Machine-learning estimates, not calculations

[ML-predicted r²SCAN+rVV10] MnIr (112)/InF3 (10-14) (remark: this method failed a lab check: work of separation): interface separation energy = 1.99 J/m^2
[ML-predicted r²SCAN+rVV10] SrO (100)/YAlO3 (001): interface separation energy = 0.91 J/m^2
[ML-predicted r²SCAN+rVV10] YCu5 (10-10)/GaF3 (0001) (remark: this method failed a lab check: work of separation): interface separation energy = 2.75 J/m^2
[ML-predicted r²SCAN+rVV10] Ru2B3 (10-12)/PdTe (10-11): interface separation energy = 2.48 J/m^2
[ML-predicted r²SCAN+rVV10] Cu (111) on ZrSi (210) (remark: this method has passed no lab check, and failed one on pairs that react): work of interfacial separation per unit area = 2.85 J/m^2
[ML-predicted r²SCAN+rVV10] FeNi3 (110)/Ir (111): interface separation energy = 4.61 J/m^2
[ML-predicted r²SCAN+rVV10] P21/c MoO2(010) on Fm-3m DyH2(111): interface separation energy = 2.75 J/m^2
[ML-predicted r²SCAN+rVV10] CoGa3 (111)/Ni3N (0001): interface separation energy = 3.41 J/m^2
[ML-predicted r²SCAN+rVV10] TmIn3 (110)/SrTa2O6 (100) (remark: this method failed a lab check: work of separation): interface separation energy = 1.22 J/m^2
[ML-predicted r²SCAN+rVV10] LiGa (110)/CuAl (11-2): interface separation energy = 2.03 J/m^2
[ML-predicted r²SCAN+rVV10] Rh (111)/CaZn2As2 (0001) (remark: this method failed a lab check: work of separation): interface separation energy = 2.34 J/m^2
[ML-predicted r²SCAN+rVV10] Ti3O (0001)/InSb (111)B (remark: this method failed a lab check: work of separation): interface separation energy = 2.95 J/m^2